To the reader: each result here is what a machine-learned model estimates the named functional would give, not a calculation or measurement. Some random noise has been added.

For a system consisting of the nitrogen interstitial at the interface of In on SiGe(001) (remark: an idealized interface), the estimated r²SCAN energy of segregation (dopant at the optimal interface site minus dopant in the semiconductor) is -1.3 eV.
In the estimated r²SCAN description of a substitutional bismuth atom sitting between the amorphous Al0.6Nd0.4O1.5 film and the Si(001) surface (remark: an idealized interface; a learned potential made the glass), the segregation energy (negative when the best interface site is more stable than a site inside the semiconductor) is -0.2 eV.
Here the segregation energy per dopant atom for a single niobium interstitial at the buried interface of BaSi6-covered Si(001) (remark: an idealized interface) is given by estimated r²SCAN as -1.28 eV.
Method: estimated r²SCAN; property: segregation energy (best interface site versus semiconductor bulk, negative values favour pile-up); structure: niobium at an interstitial site at the plane of contact between Ni3Ge and SiGe(001) (remark: an idealized interface); value: -2.21 eV.
Estimated r²SCAN minimum segregation energy (interface minus semiconductor interior, at the most favourable site) for carbon on a host lattice site where CoAl meets Si(001) (remark: an idealized interface): -0.1 eV.
